# Values estimated by a neural network for possibly hypothetical materials (not calculations)

When Na$_2$ZrCl$_6$ (space group R-3) is calculated with ML-r2SCAN with spin–orbit coupling, the spin-splitting energy ΔE (CB) is 0.0 meV. We ran ML-r2SCAN with spin–orbit coupling on Ca$_5$As$_2$OSe (space group P4/mmm) and found that its spin-splitting energy ΔE (CB) is 0.0 meV. We ran ML-r2SCAN with spin–orbit coupling on Si$_2$H$_2$Se$_3$ (space group P6$_1$) and found that its spin-splitting energy ΔE (CB) is 0.7 meV. When GeOSe (space group C2/m) is calculated with ML-r2SCAN with spin–orbit coupling, the spin-splitting energy ΔE (CB) is 0.0 meV. We ran ML-r2SCAN with spin–orbit coupling on LiBa2AlS4 (space group P21/m) and found that its spin-splitting energy ΔE (CB) is 0.0 meV. When Ag$_6$TaVTe$_8$ (space group P-4m2) is calculated with ML-r2SCAN with spin–orbit coupling, the spin-splitting energy ΔE (CB) is 0.1 meV. When CaVCl7 (space group C222) is calculated with ML-r2SCAN with spin–orbit coupling, the spin-splitting energy ΔE (CB) is 0.0 meV. When Sc$_2$O(SeO$_4$)$_2$ (space group P-1) is calculated with ML-r2SCAN with spin–orbit coupling, the spin-splitting energy ΔE (CB) is 0.0 meV.